Properties predicted by machine learning for real and hypothetical materials (not simulated directly).

[ML-r²SCAN] Mn2AuSn4 (Cmm2): transverse sound speed = 1.9 km/s